triclinic Na6MnF12 (P-1, no. 2)
functional: ML-HSE
estimated band-gap energy: 1.61 eV

Ag2GaBSe4 (I-4)
functional: ML-DD-r²SCANH with spin-orbit coupling
estimated band-gap energy: 2.08 eV

trigonal Sr10Y2PbO15 (P3m1, no. 156)
functional: ML-HSE
estimated band-gap energy: 3.03 eV

monoclinic YGaSe3 (Pm, no. 6)
functional: ML-HSE06+D3
estimated band-gap energy: 1.87 eV